The following values are all machine-learning estimates of the named functional's results, rather than calculations or measurements. Some random noise has been added.

For a system consisting of Sn on Ga's site next to interstitial Ti in zinc-blende GaAs (F-43m), the surrogate HSE06 complex binding energy (neutral defects, energy cost of separating the pair) is -0.05 eV.
The surrogate HSE06 prediction for the pair binding energy for neutral defects (isolated defects minus complex) of the F_O-Feᵢ associate in cuprite (Cu₂O) is about 1.6 eV.
Based on surrogate HSE06, the association energy for neutral pair from neutral constituents (positive = bound) for a defect pair of Ga-site Cu and Ga-site Ru in GaAs (gallium(III) arsenide) is estimated at 0.21 eV.
The surrogate HSE06 E_bind (positive if bound) for neutral defects for a vacancy of Zn next to interstitial Ta in zinc-blende ZnSe (F-43m) is 5.0 eV.
When substitutional Si on the Se site directly beside a single Ag atom replacing Mo in ML MoSe₂ is treated with surrogate HSE06, the neutral binding energy (referenced to the two isolated neutral defects, positive if pairing is favoured) is about 1.3 eV.
Within surrogate HSE06, the binding energy (energy cost of separating the pair) for neutral defects for the vacancy-bismuth pair (Va$_\text{O}$–Bi$_\text{O}$) in zircon-type ZrSiO$_{4}$ comes to about 3.6 eV.
Method: surrogate HSE06; property: E_bind (neutral pair from neutral constituents, energy cost of separating the pair); structure: the (Bᵢ + Naᵢ) complex in hexagonal La₂O₃ (P3̄m1); value: about 1.43 eV.
According to surrogate HSE06, the binding energy Eb for neutral defects (positive means attraction) for a substitutional As impurity at the Zr site neighboring a substitutional Mo impurity at the Si site (As_{Zr}–Mo_{Si}) in tetragonal ZrSiO₄ (No. 141) equals about 6.19 eV.
In the case of the indium-aluminum pair (In(Ga)–Al(i)) in zinc-blende GaAs, the binding energy (positive if they attract) (between neutral defects) from surrogate HSE06 is 0.4 eV.
The table lists the surrogate HSE06 E_b for neutral pair from neutral constituents (isolated defects minus complex) for Se on P's site next to interstitial Ti in zinc-blende GaP (F-43m) as about -0.36 eV.
The E_bind (neutral defects, energy released on pairing) obtained with surrogate HSE06 for the nitrogen–manganese complex (N(O)–Mn(i)) in rutile TiO2 (No. 136) is 2.76 eV.
The binding energy (positive = bound) for neutral pair from neutral constituents that surrogate HSE06 assigns to an Au_{i}-Mn_{i} pair in A-La2O3 is about 3.6 eV.
